{"compound": "ZnO(0001)/MoNi4 interface", "method": "ML-r²SCAN with HSE06 band edges", "remark": "this method failed a lab check", "n-type Schottky barrier [eV]": 0.33}
{"compound": "diamond(110)/VSb2 interface", "method": "ML-r²SCAN with HSE06 band edges", "remark": "this method failed a lab check", "n-type Schottky barrier [eV]": 4.13}
{"compound": "InAlP2(001)/Pd2Si interface", "method": "ML-r²SCAN with HSE06 band edges", "remark": "this method failed a lab check", "n-type Schottky barrier [eV]": 1.25}
{"compound": "GaN(000-1)/Ba interface", "method": "ML-r²SCAN with HSE06 band edges", "remark": "this method failed a lab check", "n-type Schottky barrier [eV]": 1.79}
{"compound": "IrSi on Ge(001)", "method": "ML-r²SCAN with HSE06 band edges", "remark": "this method failed a lab check", "n-type Schottky barrier [eV]": 0.63}
{"compound": "Si(111)/LaB6 interface, with Sb segregation", "method": "ML-r²SCAN with HSE06 band edges", "remark": "this method failed a lab check", "n-type Schottky barrier [eV]": 0.34}
{"compound": "GaSb(100)/Nb2Se3 interface", "method": "ML-r²SCAN with HSE06 band edges", "remark": "this method failed a lab check", "n-type Schottky barrier [eV]": 0.53}
{"compound": "CdZnTe2(110)/ZrNi3 interface", "method": "ML-r²SCAN with HSE06 band edges", "remark": "this method failed a lab check", "n-type Schottky barrier [eV]": 0.39}